Surrogate-model predictions

[ML-predicted HSE06] sapphire (Al2O3), Ca_Al substitutional defect in the first coordination shell of Zn substituting for Al (remark: shallow levels aren't counted): ε(0/-1) referenced to the valence band edge = 1.18 eV
[ML-r2SCAN] CdTe (F-43m), interstitial W atoms with charge +3, zinc-blende: long-range migration barrier = 1.28 eV